Approximate values from a learned model for materials that may not exist:

When Ca$_{2}$MgAg$_{2}$PdF$_{12}$ [I4/mmm] is calculated with ML-r²SCAN (remark: without LO-TO splitting), the highest zone-center phonon frequency is 546 cm⁻¹.

We ran ML-r²SCAN on BiPtRh6N2 [P2/m] and found that its formation energy is 0.04 eV per atom.

When a (103)-oriented Sc$_{2}$Cr$_{2}$CoMo$_{6}$Rh$_{8}$ surface [P4/nmm] is calculated with ML-r²SCAN, the work function is 4.28 eV.

We ran ML-r²SCAN+rVV10 with HSE06 band edges on cubic GaN(110) on α-BiTaO$_{4}$(010) and found that its valence offset (film less substrate) is 1.32 eV.

We ran ML-r²SCAN on a PtTe contact to diamond(111) and found that its interface energy is 3.54 J/m².

We ran ML-r²SCAN on K$_{2}$LiCoH$_{6}$ [P-3m1] and found that its formation energy is -0.36 eV per atom.

When crystalline V$_{3}$HfN$_{4}$/amorphous SiO$_{2}$ is calculated with ML-r²SCAN (remark: a learned potential made the glass), the unrelaxed work of separation is 0.86 J/m².

We ran ML-r²SCAN+U on Sr2PuTi2O8 [P1] and found that its mean electron effective mass is 8.6 electron masses.

We ran ML-r²SCAN+rVV10 on P63/mmc TiSe(10-10) on Fm-3m ScSe(100) (remark: this method failed a lab check) and found that its work of separation is 0.91 J/m².

When the tetragonal CrO$_{2}$(100)/cubic Mg$_{3}$NF$_{3}$(100) interface, coincidence cell 2 is calculated with ML-r²SCAN+rVV10 with HSE06 band edges (remark: this method failed a lab check), the electron barrier is 4.07 eV.

We ran ML-r²SCAN+U on Ni$_{3}$B$_{7}$O$_{13}$I [R3c] and found that its bulk modulus is 163 GPa.

When a (11-21)-oriented Sr$_{2}$Mg$_{3}$Al surface [P6$_{3}$/mmc] is calculated with ML-r²SCAN, the surface energy is 0.68 J/m².

When ordered Sc$_{2}$Ge$_{0.5}$Si$_{0.5}$C [P-6m2] is calculated with ML-r²SCAN, the formation energy is -0.70 eV per atom.

We ran ML-r²SCAN on PuGeF$_{6}$ [Fm-3m] and found that its formation energy is -3.17 eV per atom.

When the monoclinic Ir$_{4}$Si$_{5}$(001)/cubic Ge(111) interface is calculated with ML-r²SCAN+rVV10 with HSE06 band edges (remark: this method failed a lab check), the electron barrier is 0.76 eV.

We ran ML-r²SCAN on PtGeZn$_{2}$S$_{4}$ [Cc] and found that its shear modulus is 34.8 GPa.